Task: estimate the ML-DFT-r2SCAN result for the (010) surface plane of La₄LuPb₃Ge (lanthanum lutetium lead germanide) (C2/m).
Answer: work function 3.8 eV

Task: estimate the ML-DFT-HSE06 result for interstitial C in C34H28N6O2 (P-1) (remark: further charges may be stable).
Answer: transition level above valence band (+1/0) 1.2 eV

Task: estimate the ML-r2SCANh result for Mg₂Ge₃O₈ (C2/m).
Answer: static permittivity 9

Task: estimate the ML-r2SCAN, without spin-orbit coupling, averaged at 300 K, over all directions result for CuSb₃P₆O₂₄ (R3).
Answer: mean hole mass 16 mₑ

Q: What does ML-r2SCAN+rVV10 with HSE06 band edges give for P-3m1 Ta2C(0001) on P-4m2 InGaAs2(112) [zincblende (110)] (remark: this method failed a lab check)?
A: The electron barrier is -0.2 eV.

Q: What does ML-DFT-r2SCAN give for Pb and Sr on each other's sites in PbSr3Ti4O12 (I4mm) (charge: 0)?
A: The energy to exchange two nearby atoms is 0.2 eV.

Q: What does ML-DFT-r2SCAN give for TaZrNi intermetallic (Fmmm)?
A: The shear modulus is 44 GPa.

Q: What does ML-r2SCAN+rVV10 give for RbTl₂VO₄ (rubidium thallium vanadium oxide) (I4̄2m)?
A: The mean electron mass is 1.2 m_e.